Output of a DFT surrogate for real and hypothetical materials:

When Al4PtRhY2 (Amm2) is calculated with ML-r2SCAN, the C12 is 100 GPa.

We ran ML-r2SCAN on Ga4MgNi (Cmcm) and found that its C12 is 49 GPa.

We ran ML-r2SCAN on Nb2V13NiGe9 (C222) and found that its C12 is 102 GPa.

When magnesium orthostannate (Mg2SnO4) (Fd-3m) is calculated with ML-r2SCAN, the C12 is 122 GPa.

We ran ML-r2SCAN+U on FeO8Si2Sn3 (Pmmn) and found that its C12 is 31 GPa.

We ran ML-r2SCAN on AsNb2Th (Cmcm) and found that its C12 is 96 GPa.

We ran ML-r2SCAN on Y2Ru2Al (Immm) and found that its C12 is 101 GPa.

When Al11La3 (Immm) is calculated with ML-r2SCAN, the C12 is 45 GPa.

We ran ML-r2SCAN on AlPd2Rh5 (I4/mcm) and found that its C12 is 179 GPa.

We ran ML-r2SCAN on InLa2Rh2 (Pbam) and found that its C12 is 65 GPa.

When Ga7InPt6Zn (I4/mmm) is calculated with ML-r2SCAN, the C12 is 118 GPa.

We ran ML-r2SCAN on Ag8In3Sm5 (Pm-3m) and found that its C12 is 60 GPa.

We ran ML-r2SCAN on CoHfIrPt (Pmmm) and found that its C12 is 179 GPa.

We ran ML-r2SCAN+U on CaDyMnO4 (Cmcm) and found that its C12 is 86 GPa.

When F4In4MgO8 (P1) is calculated with ML-r2SCAN+U, the C12 is 85 GPa.

When B2IrTa2 (Immm) is calculated with ML-r2SCAN, the C12 is 230 GPa.

When Ba2ZrRh (R3m) is calculated with ML-r2SCAN+rVV10, the C12 is 25 GPa.

When NbPdZr4 (F-43m) is calculated with ML-r2SCAN, the C12 is 94 GPa.

When YHf3Al13ZnSi2 (C2) is calculated with ML-r2SCAN, the C12 is 58 GPa.

When Al3Ti5Zr (P63/mcm) is calculated with ML-r2SCAN, the C12 is 77 GPa.

When MnS4Sn2 (C2/m) is calculated with ML-r2SCAN, the C12 is 27 GPa.

When V2Zn (P21/m) is calculated with ML-r2SCAN, the C12 is 98 GPa.

When AgBa7Bi2O2 (Cc) is calculated with ML-r2SCAN, the C12 is 20 GPa.

We ran ML-r2SCAN on Ba3Ga2Ge4 (C2/m) and found that its C12 is 28 GPa.

When Ba2MoNi2O12Sr2W (Cm) is calculated with ML-r2SCAN+U, the C12 is 93 GPa.

We ran ML-r2SCAN on TaThS3 (C2) and found that its C12 is 57 GPa.

We ran ML-r2SCAN on CdGa2O6Pt (R-3) and found that its C12 is 159 GPa.

When BaFNSeSn (Pnma) is calculated with ML-r2SCAN+rVV10, the C12 is 36 GPa.

When Ca2Th5Y (I4/mmm) is calculated with ML-r2SCAN, the C12 is 23 GPa.

When Bi2GaTh (P6/mmm) is calculated with ML-r2SCAN+rVV10, the C12 is 45 GPa.

When O4Te3 (Pbam) is calculated with ML-r2SCAN, the C12 is 17 GPa.

When AlCrSe3Sr (Cmcm) is calculated with ML-r2SCAN, the C12 is 30 GPa.